crystal, symmetry, system, theory, remark, result
Cu4Si2Mo8Pd3, P21/m, -, ML-r²SCAN, -, solar energy absorption of an opaque layer 37.0 %
Ba1 Pd2 Sb2, I4/mmm, -, ML-r²SCAN, -, cell volume per atom 24.8 Å3/atom
Hf1 Pt6 Ru1 Sc4 Zn8, R3m, -, ML-r²SCAN, -, electronic DOS g(EF) 0.406 per eV per atom
Na2SrSnSe4, R3c, -, ML-r²SCAN, -, ρ 4.21 g/cc
Na5Cd2InS2O14, P222, -, ML-r2SCAN + SOC, -, CB spin splitting 0.0 meV
K2 O6 S1 Sn1, R3, -, ML-r2SCAN shifted to the HSE06 gap, -, real part of the refractive index at 589 nm with the electric field perpendicular to c 1.70
Ta₂Si (101)/Ce (001) interface, -, -, ML-r2SCAN+rVV10, -, metal–substrate distance 2.14 Å
Co2 Si3 Ti3, Cmcm, -, ML-r²SCAN, -, elastic stiffness C11 299 GPa
double perovskite Ca₂ScSbO₆, -, "point defect Zn(Ca), in the growth that favours it most", ML-r2SCAN with HSE06 band edges, further charges may be stable, energy of formation for net charge -1 with the electron chemical potential at the VBM 6.38 eV
Ba2Ti7O16, R-3, "(11-20) surface, from the bulk band edges", ML-HSE, -, electron affinity (EA) 2.99 eV
ordered Zn₁.₅Mg₀.₅SiO₄, P2₁/c, -, ML-r2SCAN + SOC, -, CB spin splitting 0.0 meV
Ca1 O3 Ti1, Pnma, -, ML-GGA-PBEsol, -, cell volume per atom 10.9 Å3/atom